1. GdTi16Ge15O48 (space group P1): ML-r2SCAN+U shear modulus of elasticity 29.2 GPa
2. tetragonal Sc-Ir-In compound Sc₂IrIn (space group P4/mmm): ML-r2SCAN shear modulus of elasticity 47.1 GPa
3. monoclinic WCuRbCs₂TeS₄ (space group P2₁/m): ML-r2SCAN+rVV10 shear modulus of elasticity 5.9 GPa
4. Zr6Sc4Ge2Pd2Rh (space group I4mm): ML-r2SCAN+D4 shear modulus of elasticity 43.9 GPa
5. rhombohedral TiSbP₃O₁₂ (space group R3̄): ML-r2SCAN+U shear modulus of elasticity 50 GPa
6. tetragonal rhodium ruthenium oxide Rh₂RuO₆ (space group P4₂/mnm): ML-r2SCAN+rVV10 shear modulus of elasticity 105 GPa
7. hexagonal indium niobium nitride InNb₃N₂ (space group P6₃/mmc): ML-r2SCAN shear modulus of elasticity 107 GPa
8. monoclinic RhIr₃Cu₅V₄Mn₃ (space group Pm): ML-r2SCAN shear modulus of elasticity 78 GPa
9. tetragonal indium scandium zirconium telluride InSc₂ZrTe₂ (space group P4/mmm): ML-PBEsol shear modulus of elasticity 38.2 GPa
10. rhombohedral scandium nickel boride Sc₃Ni₇B₂ (space group R3̄m): ML-r2SCAN shear modulus of elasticity 82 GPa
11. orthorhombic UNa₂TeO₇ (space group Ama2): ML-r2SCAN shear modulus of elasticity 48.0 GPa
12. cubic NbK₂AsO₆ (space group Fm3̄m): ML-r2SCAN shear modulus of elasticity 143 GPa